# A fitted model's guesses for materials that may not exist (not simulated directly)

- Nb(110) on Al-ended Ti2AlN(0001) (211 MAX structure): ML-r2SCAN+rVV10 (remark: this method failed a lab check) W_sep 3.88 J/m2
- Hf (0001)/MgGa₂O₄ (001) (spinel structure) interface: ML-r2SCAN+rVV10 (remark: this method failed a lab check) W_sep 2.19 J/m2
- K (110)/Hf-terminated SrHfO₃ (010) (orthorhombic perovskite structure) interface: ML-r2SCAN+rVV10 (remark: this method failed a lab check) W_sep 0.71 J/m2
- Ti(0001) on Al-ended Nb2AlC(0001) (211 MAX structure): ML-r2SCAN+rVV10 (remark: this method failed a lab check) W_sep 4.11 J/m2
- Au (111)/Ti-terminated Ti₅Si₃ (10−11) (Mn5Si3 structure) interface: ML-r2SCAN+rVV10 (remark: this method failed a lab check) W_sep 3.35 J/m2
- CuAu (101)/HfO₂ (101) (tetragonal zirconia structure) interface: ML-r2SCAN+rVV10 (remark: this method failed a lab check) W_sep 0.84 J/m2
- Ca (001)/CaWO₄ (112) (scheelite structure) interface: ML-r2SCAN+rVV10 (remark: this method failed a lab check) W_sep 1.27 J/m2
- RuAl (110)/WB (110) (α-MoB structure) interface: ML-r2SCAN+rVV10 (remark: this method failed a lab check) W_sep 4.19 J/m2
- Ag(001) on TaC(001) (rock salt structure): ML-r2SCAN+rVV10 (remark: this method failed a lab check) W_sep 1.67 J/m2
- Mg(0001) on AlF3(01−12) (rhombohedral trifluoride structure): ML-r2SCAN+rVV10 (remark: this method failed a lab check) W_sep 0.57 J/m2
- CuAu(101) on Zr-ended Zr2SnC(0001) (211 MAX structure): ML-r2SCAN+rVV10 (remark: this method failed a lab check) W_sep 3.95 J/m2
- TiN (001)/CaMoO₄ (112) (scheelite structure) interface: ML-r2SCAN+rVV10 (remark: this method failed a lab check) W_sep 0.98 J/m2
- Sb (0001)/Al₂O₃ (100) (β-gallia structure) interface: ML-r2SCAN+rVV10 (remark: this method failed a lab check) W_sep 0.26 J/m2
- CuPd (110)/MoO₂ (100) (tugarinovite structure) interface: ML-r2SCAN+rVV10 (remark: this method failed a lab check) W_sep 1.60 J/m2
- TiN(001) on MoC(10−10) (tungsten carbide structure): ML-r2SCAN+rVV10 (remark: this method failed a lab check) W_sep 2.53 J/m2
- Sr (111)/TaB (111) (CrB structure) interface: ML-r2SCAN+rVV10 (remark: this method failed a lab check) W_sep 2.01 J/m2
- Zr (0001)/MgTiO₃ (10−14) (ilmenite structure) interface: ML-r2SCAN+rVV10 (remark: this method failed a lab check) W_sep 2.29 J/m2
- Cd (0001)/RuO₂ (110) (rutile structure) interface: ML-r2SCAN+rVV10 (remark: this method failed a lab check) W_sep 1.51 J/m2
- AgMg (110)/YOF (0001) (rhombohedral oxyfluoride structure) interface: ML-r2SCAN+rVV10 (remark: this method failed a lab check) W_sep 0.46 J/m2
- Ta (110)/Re-terminated ReB₂ (0001) (rhenium diboride structure) interface: ML-r2SCAN+rVV10 (remark: this method failed a lab check) W_sep 5.73 J/m2
- Os (0001)/K-terminated KMgF₃ (001) (cubic perovskite structure) interface: ML-r2SCAN+rVV10 (remark: this method failed a lab check) W_sep 0.33 J/m2
- Ti (0001)/W-terminated W₂B (001) (CuAl2 structure) interface: ML-r2SCAN+rVV10 (remark: this method failed a lab check) W_sep 5.47 J/m2
- Rh (001)/LaScO₃ (100) (orthorhombic perovskite structure) interface: ML-r2SCAN+rVV10 (remark: this method failed a lab check) W_sep 1.89 J/m2
- Cu (001)/TiAl-terminated Ti₃AlC (001) (antiperovskite structure) interface: ML-r2SCAN+rVV10 (remark: this method failed a lab check) W_sep 3.21 J/m2
- Al(111) on NbB(111) (CrB structure): ML-r2SCAN+rVV10 (remark: this method failed a lab check) W_sep 3.25 J/m2
- Rh (111)/NbO (110) (niobium monoxide structure) interface: ML-r2SCAN+rVV10 (remark: this method failed a lab check) W_sep 3.95 J/m2
- Pd(111) on SnO2(100) (rutile structure): ML-r2SCAN+rVV10 (remark: this method failed a lab check) W_sep 1.37 J/m2
- Pd(001) on Sn-ended Zr2SnC(0001) (211 MAX structure): ML-r2SCAN+rVV10 (remark: this method failed a lab check) W_sep 3.98 J/m2
- La (111)/AlF₃ (10−10) (rhombohedral trifluoride structure) interface: ML-r2SCAN+rVV10 (remark: this method failed a lab check) W_sep 1.06 J/m2
- CuZn (110)/LaOBr (001) (matlockite structure) interface: ML-r2SCAN+rVV10 (remark: this method failed a lab check) W_sep 0.27 J/m2
- Li (110)/Ta₃N₅ (110) (pseudobrookite structure) interface: ML-r2SCAN+rVV10 (remark: this method failed a lab check) W_sep 1.82 J/m2
- Sr (001)/LiF (001) (rock salt structure) interface: ML-r2SCAN+rVV10 (remark: this method failed a lab check) W_sep 0.19 J/m2